README: all listed values are machine-learned estimates of what the stated method would give and should not be cited as calculations or measurements. Some random noise has been added.

Density functional theory with surrogate HSE06 puts the complex binding energy (neutral defects, positive means attraction) for a H–Ru defect pair (H_i–Ru_i) in zincblende SiGe (compositionally ordered alloy) at 1.4 eV.
According to surrogate HSE06, the association energy (neutral pair from neutral constituents, positive if bound) for Ta on Ge's site next to interstitial Au in zinc-blende SiGe (F-43m, an ordered alloy) equals 2.56 eV.
The surrogate HSE06 pairing energy (energy cost of separating the pair) for neutral defects for the Hf_{i}-Bi_{Ge} associate in zincblende SiGe (modeled as an ordered alloy) is 0.21 eV.
Here the capture energy (drop in energy on adding one neutral interstitial to the neutral cluster) for interstitial O bound to a vacancy whose nearest neighbours include one Te in elemental silicon-I is given by surrogate HSE06 as about 2.7 eV.
Entry for a complex of a Mg substitutional on Ge and a Ta substitutional on Ge (Mg_Ge–Ta_Ge) in zinc-blende SiGe (F-43m, ordered alloy phase): surrogate HSE06 pairing energy for neutral defects (energy released on pairing) = 1.1 eV.
We report the surrogate HSE06 complex binding energy for neutral pair from neutral constituents (positive = bound) for the ruthenium-nickel pair (Ru_Si–Ni_i) in zincblende GeSi (F-43m, alloy with ordered site occupancy) as 1.5 eV.
With the surrogate HSE06 functional, the binding energy (positive if they attract) (between neutral defects) for interstitial Na next to interstitial Nb in diamond-cubic Ge (Fd-3m) works out to 1.1 eV.
The surrogate HSE06 functional places the binding energy (positive if they attract) (between neutral defects) for the Al<sub>Ge</sub>–Fe<sub>Ge</sub> complex in zinc blende Si<sub>0.5</sub>Ge<sub>0.5</sub> (an ordered alloy) at 0.4 eV.
In surrogate HSE06, the cumulative binding energy associated with a vacancy whose nearest neighbours include two Mg and two N in α-Ge (remark: all defects neutral) is about 4.8 eV.
Property: binding energy (positive if they attract) (between neutral defects); system: ruthenium at the silicon position paired with tin at the silicon position (Ru_Si–Sn_Si) in zinc-blende SiGe (ordered alloy structure); surrogate HSE06 value: 0.4 eV.
For a system consisting of B_{Si}–Cu_{Ge} in zinc blende SiGe (ordered alloy), the surrogate HSE06 binding energy of the complex (positive means attraction) for neutral pair from neutral constituents is 0.27 eV.
With the surrogate HSE06 functional, the binding energy (positive if they attract) (between neutral defects) for the Pt_{Ge}-Re_{Ge} associate in zinc-blende Si0.5Ge0.5 (ordered alloy phase) works out to 0.27 eV.
The predicted attachment energy (one extra neutral interstitial joining a neutral cluster, positive if bound) for the defect in diamond-cubic Ge (Fd-3m) made by adding the Au_i defect to a cluster of one Sb substituted next to a vacancy, using surrogate HSE06, is 4.4 eV.
The short answer is that the surrogate HSE06 pairing energy for neutral defects (isolated defects minus complex) for a Wᵢ-P_Ge pair in zincblende SiGe (modeled as an ordered alloy) is 0.27 eV.
In the surrogate HSE06 description of the iron–hafnium complex (FeSi–HfSi) in zinc-blende SiGe (No. 216, ordered mixed crystal), the pair binding energy (positive = bound) for neutral defects is 0.58 eV.
Within surrogate HSE06, the total cluster binding energy for a vacancy decorated with one Zn and three Ge on adjacent substitutional sites in silicon (Si) (remark: all defects neutral) comes to 3.2 eV.
For a pair made of a phosphorus substitutional and an interstitial cobalt atom (P_{Ge}–Co_{i}) in α-germanium, the binding energy of the complex (neutral defects, > 0 is attractive) at the surrogate HSE06 level of theory is 0.84 eV.
